ML estimates for materials that may not exist

Q: What does ML-r²SCAN+rVV10 give for a (111) slab of cubic V (space group Pm-3n)?
A: The workfunction is 4.0 eV.

Q: What does ML-r²SCAN+rVV10 with HSE06 band edges give for P63/mmc Ti3Al(0001) on I4/mcm KN3(112) (remark: this method failed a lab check)?
A: The n-type barrier height is 1.6 eV.

Q: What does ML-r²SCAN with HSE06's shift give for glassy SiLiON (34.4 at.% Si, 2.6 at.% Li, 49.2 at.% O and 13.9 at.% N) (remark: a learned potential made the glass; this method failed a lab check)?
A: The estimated E_Tauc is 5.8 eV.

Task: estimate the ML-r²SCAN+rVV10 result for K7RbCa4Pb4Cl24 (space group I-42d).
Answer: incompressibility 26 GPa

Task: estimate the ML-RPBE result for a (100) slab of tetragonal AlCo2Fe (space group P4/mmm).
Answer: ΔE_N (RPBE) -0.8 eV

Q: What does ML-hybrid DFT (HSE06) give for orthorhombic BaO6Ta2 (space group Cmcm)?
A: The ε∞ is 4.3.

Q: What does ML-DFT (r2SCAN) give for AcGaN2 (space group P212121)?
A: The r2SCAN high-frequency relative permittivity is 7.0.

Task: estimate the ML-r²SCAN+rVV10 result for monoclinic K3Sc2Se6U (space group C2/m).
Answer: incompressibility 44 GPa